## lithium europium iridium oxide LiEu2IrO6 (P1)
ML-DFT-r2SCAN results
bulk modulus: 116 GPa

## cobalt vanadium oxide CoVO4 (I41md)
ML-r²SCAN+U results
bulk modulus: 246 GPa

## Ba15GeSe8O40 (P1)
ML-r²SCANh results
predicted VBM–CBM gap: 4.6 eV

## Cr4Ga3FeIr2Ru6 (P3m1)
ML-DFT-r2SCAN results
E_f: -0.2 eV per atom

## intermetallic DyScGa (P-62m)
ML-DFT-r2SCAN results
G: 43 GPa

## Si25.9Y10.8Al1.9O42.3N19 glass
ML-DFT-r2SCAN results
remark: a learned potential made the glass
formation energy: -2.5 eV per atom

## bismuth(III) selenide (Pnma), Al atom occupying a Se lattice site
ML-DD-RSH-CAM results
remark: further charges may be stable
E(0/1+) - E_VBM: 1.3 eV

## amorphous Si96Al4 oxide
ML-DFT-r2SCAN results
remark: a learned potential made the glass
predicted gap with tail states: 5.2 eV

## InAlAs (In fraction 0.25)–Ge heterointerface grown on Si(001)
ML-HSE06 with spin–orbit coupling results
remark: this method failed a lab check
valence band offset Ev(In0.25Al0.75As) − Ev(Ge): -0.9 eV

## cobalt aluminum oxide Co3Al14O24 (P-1), (1-11) facet
ML-DFT-r2SCAN results
surface energy σ: 1.6 J/m²

## amorphous Si39Al35Y21Ti5 oxynitride with 31% N
ML-DFT-r2SCAN results
remark: a learned potential made the glass
predicted gap with tail states: 2.7 eV

## InAsP (P fraction 0.25)–MgSeTe (Te fraction 0.25) heterointerface grown on GaSb(110)
ML-HSE06 with spin–orbit coupling results
remark: this method failed a lab check
valence band offset Ev(InAs0.75P0.25) − Ev(MgSe0.75Te0.25): 1.2 eV